Estimated by a model fitted to DFT

Q: What does ML-predicted r2SCAN+rVV10 give for a GaSe (0001) (P6_3/mmc)/hexagonal Na3P (10-10) junction?
A: The work of separation is 0.3 J m-2.

Task: estimate the ML-predicted r2SCAN+rVV10 result for P63/mmc Ho(0001) on P-3m1 PtTe2(0001).
Answer: work of separation 2.2 J m-2

Task: estimate the ML-predicted r2SCAN+rVV10 result for a hexagonal Tb (0001)/TiSi2 (021) (Cmcm) junction.
Answer: work of separation 3.4 J m-2

Task: estimate the ML-predicted r2SCAN+rVV10 result for a cubic TaIr3 (100)/hexagonal MoS2 (0001) junction (remark: this method failed a lab check: work of separation).
Answer: work of separation 1.8 J m-2

Q: What does ML-predicted r2SCAN+rVV10 give for Immm LiC(101) on R-3m RbYS2(10-11)?
A: The work of separation is 0.4 J m-2.

Q: What does ML-predicted r2SCAN+rVV10 give for a hexagonal Pt2B (10-10)/fcc Rh (100) junction?
A: The work of separation is 4.4 J m-2.

Q: What does ML-predicted r2SCAN+rVV10 give for a cubic VN (100)/tetragonal NdOBr (001) junction (remark: this method failed a lab check: work of separation)?
A: The work of separation is 0.4 J m-2.

Task: estimate the ML-predicted r2SCAN+rVV10 result for an orthorhombic Sb2S3 (100)/rhombohedral SnSb2Te4 (0001) junction.
Answer: work of separation 0.2 J m-2

Task: estimate the ML-predicted r2SCAN+rVV10 result for a tetragonal Rb2HgO2 (001)/trigonal AgScSe2 (0001) junction.
Answer: work of separation 0.8 J m-2

Task: estimate the ML-predicted r2SCAN+rVV10 result for a bct Pa (110)/hexagonal MoN (11-20) junction.
Answer: work of separation 4.9 J m-2

Task: estimate the ML-predicted r2SCAN+rVV10 result for a fcc Ac (111)/bcc Na (100) junction.
Answer: work of separation 0.7 J m-2

Task: estimate the ML-predicted r2SCAN+rVV10 result for a face-centered cubic Ag (100)/tetragonal ZnGa2S4 (100) junction (remark: this method failed a lab check: work of separation).
Answer: work of separation 0.8 J m-2

Q: What does ML-predicted r2SCAN+rVV10 give for the YF3 (001)–Fe (110) interface (remark: this method failed a lab check: a work of adhesion's change between two substrates)?
A: The work of separation is 0.9 J m-2.

Q: What does ML-predicted r2SCAN+rVV10 give for a hexagonal LaGa2 (10-12)/tetragonal SnO2 (101) junction (remark: this method failed a lab check: work of separation)?
A: The work of separation is 3 J m-2.

Q: What does ML-predicted r2SCAN+rVV10 give for a hexagonal ZnO (0001)B/cubic Si (111) junction?
A: The work of separation is 2.5 J m-2.

Q: What does ML-predicted r2SCAN+rVV10 give for an orthorhombic OsP2 (010)/rhombohedral Al6Ge5 (10-11) junction?
A: The work of separation is 1.9 J m-2.

Q: What does ML-predicted r2SCAN+rVV10 give for Pm-3m ThRh3(111) on P63/mmc Ta2AlC(0001)?
A: The work of separation is 4.9 J m-2.

Q: What does ML-predicted r2SCAN+rVV10 give for a MAX-phase Ti2AlN (10-10)/cubic TaC (100) junction?
A: The work of separation is 1.6 J m-2.

Q: What does ML-predicted r2SCAN+rVV10 give for a cubic SrF2 (110)/cubic CsF (100) junction?
A: The work of separation is 0.4 J m-2.

Task: estimate the ML-predicted r2SCAN+rVV10 result for a cubic NbN (100)/trigonal BaMg2As2 (0001) junction (remark: this method failed a lab check: work of separation).
Answer: work of separation 0.9 J m-2

Task: estimate the ML-predicted r2SCAN+rVV10 result for a cubic CdSe (111)A/orthorhombic CsO (010) junction.
Answer: work of separation 0.6 J m-2

Task: estimate the ML-predicted r2SCAN+rVV10 result for a hexagonal Ti (10-10)/orthorhombic FeAl3Si2 (110) junction.
Answer: work of separation 4 J m-2

Task: estimate the ML-predicted r2SCAN+rVV10 result for a δ-Ni2Si (001)/cubic RuAl (100) junction.
Answer: work of separation 5.2 J m-2

Q: What does ML-predicted r2SCAN+rVV10 give for a tetragonal TaO2 (100)/orthorhombic BaZnOS (110) junction (remark: this method failed a lab check: work of separation)?
A: The work of separation is 0.8 J m-2.

Task: estimate the ML-predicted r2SCAN+rVV10 result for a hexagonal Zr (0001)/CrB-type NiB (111) junction.
Answer: work of separation 4.3 J m-2

Task: estimate the ML-predicted r2SCAN+rVV10 result for a cubic TiRu (111)/hexagonal WC (11-20) junction.
Answer: work of separation 4.6 J m-2

Q: What does ML-predicted r2SCAN+rVV10 give for the ZrSi (111)–K (110) interface (remark: this method has passed no lab check, and failed one on pairs that react)?
A: The work of separation is 0.9 J m-2.

Task: estimate the ML-predicted r2SCAN+rVV10 result for a tetragonal TiAl (110)/orthorhombic FeP2 (101) junction (remark: this method failed a lab check: work of separation).
Answer: work of separation 4 J m-2

Q: What does ML-predicted r2SCAN+rVV10 give for the anatase-type TiO2 (001)–Mo (110) interface (remark: this method failed a lab check: a work of adhesion's change between two substrates)?
A: The work of separation is 2.2 J m-2.

Q: What does ML-predicted r2SCAN+rVV10 give for F-43m BN(110) on R-3m KLaO2(10-14)?
A: The work of separation is 0.8 J m-2.

Q: What does ML-predicted r2SCAN+rVV10 give for an α-W (110)/AlB2-type YSi2 (10-11) junction?
A: The work of separation is 3.7 J m-2.

Q: What does ML-predicted r2SCAN+rVV10 give for a fcc Au (110)/fluorite-type DyH2 (110) junction?
A: The work of separation is 2.6 J m-2.